A fitted model's guesses (not calculations):

When La<sub>2</sub>PPt<sub>3</sub>Ga<sub>4</sub> (P-4m2) is calculated with ML-DFT-r2SCAN, the solar energy absorption of an opaque layer is 41.1 %.
We ran ML-DFT-r2SCAN on Zr<sub>2</sub>Ta<sub>6</sub>NiPd (P4/mmm) and found that its localised surface plasmon Q factor (−ε<sub>1</sub>/ε<sub>2</sub>) for 633 nm light is 0.32.